Within ML-r²SCAN, a neutral missing sulfur atom in CeTe2S (No. 63) (S-rich) is found to have a defect formation energy of 3.02 eV.
Within ML-r²SCAN, a single C ↔ Nb site swap in Nb4Co2C (No. 227) (charge: 0) is found to have a formation energy of a close antisite pair of 7.61 eV.
Within ML-r2SCAN+U, TmPtO3 (No. 148) is found to have a bulk modulus B_0 of 178 GPa.
InSiTe3 in bilayer form was studied in ML-r2SCAN+rVV10 (remark: this method failed a lab check), where its energy per unit area required to separate the layers equals 0.260 J/m2.
Ta2NbBi2O9F3 (No. 29) was studied in ML-HSE06, where its optical permittivity ε_opt equals 4.34.
Within ML-r2SCAN with HSE06 band edges, the dizirconium silicide/aluminum nitride (0001) metal-semiconductor junction (remark: this method failed a lab check) is found to have an electron Schottky barrier of 2.48 eV.
Within ML-HSE06, PIr6Pd3Pt4 (No. 194) is found to have an estimated energy band gap of 0.00 eV.
amorphous La0.6Hf0.4O1.46N0.16 on GaN was studied in ML-r2SCAN with hybrid band edges (remark: a learned potential made the glass; this method failed a lab check), where its ΔE_c (insulator minus the semiconductor) equals 1.65 eV.